The following values are all machine-learning estimates of the named functional's results, rather than calculations or measurements. Some random noise has been added.

At the ML-estimated DFT (r2SCAN) level, the interfacial work of separation for Tl(0001) on OsB2(110) (ruthenium diboride type) with sulfur at 8.2 atoms per nm² between them (remark: not checked against measurements) is 0.4 J m⁻².
Estimated relaxed interfacial work of separation for the Ru(0001)/SrO(001) (rock salt type) interface with 9.7 atoms/nm² of chromium (remark: not checked against measurements) (ML-estimated DFT (r2SCAN)): 1.83 J m⁻².
Property: impurity-modified work of separation; system: Co(0001) on ScPO4(100) (zircon type) with 6.6e14 oxygen atoms per square centimetre between them (remark: not checked against measurements); ML-estimated DFT (r2SCAN) value: 0.27 J m⁻².
ML-estimated DFT (r2SCAN) relaxed work of separation for an interface holding titanium at a dose of 2.9e14 cm^-2 between Ta(110) and TiB(101) (FeB type) (remark: not checked against measurements): 4.1 J m⁻².
In ML-estimated DFT (r2SCAN), the relaxed interfacial work of separation associated with a layer of La(001) on a substrate of GaN(11-20) (wurtzite type) with 1.67 ML of carbon sandwiched between them (remark: not checked against measurements) is 0.77 J m⁻².
For a system consisting of the interface between In(101) and Ta2O5(111) (B-type pentoxide type) containing 11.0 atoms/nm² of boron (remark: this method failed a lab check: a work of adhesion's change between two substrates), the ML-estimated r²SCAN+rVV10 relaxed adhesion energy (work per area to split the interface, minimized over which surface keeps the impurity) is 0.9 J m⁻².
ML-estimated r²SCAN+rVV10 puts the relaxed interfacial work of separation for the Pb(111)/V-terminated V2AlC(0001) (211 MAX type) interface with fluorine at a coverage of 0.44 ML (remark: this method has passed no lab check, and failed one on pairs that react) at 1.4 J m⁻².
The entry for a film of In(101) on SiO2(101) (α-cristobalite structure) with fluorine at a dose of 8.6e14 cm^-2 at the interface (remark: this method failed a lab check: a work of adhesion's change between two substrates) records the ML-estimated r²SCAN+rVV10 relaxed work of adhesion as 0.55 J m⁻².
We consider a layer of Co(0001) on a substrate of SiO2(0001) (quartz structure) with hydrogen impurities at 4.9e14 cm⁻² sandwiched between them (remark: this method failed a lab check: a work of adhesion's change between two substrates), for which the ML-estimated r²SCAN+rVV10 relaxed separation work (lower of the values for leaving the impurity on the film or on the substrate) is 0.3 J m⁻².
Turning to a layer of Ta(110) on a substrate of HfC(001) (rock salt type) with nitrogen at a coverage of 0.57 ML sandwiched between them (remark: this method has passed no lab check, and failed one on pairs that react), the ML-estimated r²SCAN+rVV10 relaxed interfacial work of separation amounts to 2.2 J m⁻².
In the ML-estimated r²SCAN+rVV10 description of the Re(0001)/Pb-terminated PbTiO3(100) (tetragonal perovskite type) junction incorporating 8.4 atoms/nm² of oxygen (remark: this method failed a lab check: a work of adhesion's change between two substrates), the film-substrate work of separation (including relaxation, with the impurity remaining on the surface where it is more stable) is 0.48 J m⁻².
Property: interfacial work of separation (both surfaces relaxed, impurity retained by the one that binds it more strongly); system: Ca(001) bonded to B-terminated ZrB2(0001) (aluminium diboride type) with manganese at a coverage of 1.57 ML in between (remark: not checked against measurements); ML-estimated DFT (r2SCAN) value: 2.34 J m⁻².
ML-estimated DFT (r2SCAN) work of separation after relaxation for a film of W(110) on La2SiO5(-101) (X1 oxyorthosilicate type) with titanium at 4.1 atoms per nm² at the interface (remark: not checked against measurements): 1.0 J m⁻².
In the ML-estimated DFT (r2SCAN) description of Cu(001) deposited over 3.6 sulfur atoms per square nanometre on ZrN(001) (rock salt type) (remark: not checked against measurements), the work of separation is about 0.8 J m⁻².
According to ML-estimated DFT (r2SCAN), the film-substrate work of separation (including relaxation, with the impurity remaining on the surface where it is more stable) for K(110) on GaN(10-10) (wurtzite type) with phosphorus at 12.6 atoms per nm² where the two meet (remark: not checked against measurements) equals about 0.8 J m⁻².
For SiO2(101) (α-cristobalite structure) covered first with an amount of silicon equivalent to 1/4 ML and then with Cr(110) (remark: this method failed a lab check: a work of adhesion's change between two substrates), we find the ML-estimated r²SCAN+rVV10 relaxed work of separation (cost per unit area of detaching the film, with the impurity on the more favourable face) to be about 0.38 J m⁻².
